Rough figures, taken from calculations and perturbed at random

We ran approximate DFT-HSE06 on the Cu interstitial neighboring N at the O position in m-HfO2 (remark: the host may rearrange around N_O–Cu_i(+6); N_O–Cu_i(+6) may not be converged) and found that its E_b (energy released on pairing) for (N_O–Cu_i)^+6 formed from N_O^+4 + Cu_i^+2 is -1.62 eV.